Estimates, from a fitted model

For each compound: ML-estimated Debye temperature Θ_D [kelvin]; ML-estimated thermal conductivity κ [W m⁻¹ K⁻¹]; ML-estimated bulk modulus [gigapascals]; ML-estimated melting point T_m [K]; ML-estimated formation enthalpy [eV/atom]
Ti0.81V0.19 303, 14.4, 104, 1584, 0.00
MoTe1.7Se0.3 211, 10.9, 41.8, 1414, -0.38
LaNbGe2Mo2 327, 7.5, 130, 1889, -0.50
YAu2Sn3 205, 16.7, 83, 1106, -0.52
Ca2YCu3S1.37O5.48 384, 1.86, 92, 1519, -2.2
WTaGa 334, 15.7, 227, 2201, -0.19
Fe3BiIO7 332, 2.26, 89, 1368, -1.4
SrCu2As1.5Sb0.5 232, 12.9, 64, 1234, -0.57
Au0.22Pd0.78Te2 203, 12.9, 63, 977, -0.26
CeFeAsS0.95F0.05 295, 2.83, 81, 1724, -1.4
IrN 392, 83, 335, 1879, 0.20
K2NbSe10 163, 0.68, 17.0, 761, -0.64
Co8Mg26Ga9 381, 15.8, 65, 953, -0.16
Tl0.85Bi0.15 81.1, 19.3, 32.6, 497, -0.01
tetragonal Ir2P2Tm [I4/mmm] 274, 14.4, 193, 1975, -1.0
Ga4HoY2 312, 11.8, 76, 1585, -0.72